A fitted model's guesses for real and hypothetical materials (not simulated directly).

ML-r2SCAN+rVV10 with HSE06 band edges gives the cubic GaP(100)/hexagonal MoSe$_2$(0001) interface a CBO (film relative to the substrate) of 1.3 eV.